# Machine-learning estimates for possibly hypothetical materials (not first-principles results)

We ran ML-DFT (r2SCAN) on Fe3HSn (#221) and found that its imaginary part of the interband dielectric function at 0.75 eV is 43.

We ran ML-DFT (r2SCAN) on Y3Pt2 (R-3) and found that its lowest bare plasma energy over all polarisations is 1.8 eV.